ordered Cs$_{0.8}$K$_{0.2}$I [I4] by ML-r2SCAN+rVV10 → electron effective mass 0.37 m_e
Y$_{12}$TeSe$_3$S$_{12}$Br$_4$ [R3m] by ML-HSE06 → estimated band-gap energy 2.28 eV
Ga$_4$GeS$_4$ [Pa-3] by ML-HSEsol → estimated band-gap energy 2.90 eV
C7H14O6P2 [C2/c] by ML-r2SCAN+rVV10 → electron effective mass 1.32 m_e
HfZnGe [P4/nmm] by ML-r2SCAN → ΔH$_f$ -0.42 eV per atom
Zr$_2$Mn$_2$C$_3$ [I4$_1$/acd], neutral vacant carbon site, in the carbon-rich limit by ML-r2SCAN → formation energy E$_f$ 1.08 eV
Ir$_3$In on an a-HfO$_2$ substrate, with 2 interfacial O atoms per nm² by ML-r2SCAN (remark: a learned potential made the glass; this method failed a lab check) → WF_eff 4.86 eV
HfGa$_8$Sn$_8$Pd(110) surface [C222$_1$] by ML-r2SCAN → work function Φ 4.35 eV